1. Pt3Zn6Nd4Ba2 (space group C2/m): ML-DFT-r2SCAN width of the hyperbolic frequency range 0.00 eV
2. InCuTeS (space group R3m): ML-DFT-r2SCAN width of the hyperbolic frequency range 0.00 eV
3. Ni9Ge (space group P4/m): ML-DFT-r2SCAN width of the hyperbolic frequency range 0.00 eV
4. ErLa6As2Te3 (space group C2/m): ML-r2SCAN+rVV10 width of the hyperbolic frequency range 0.00 eV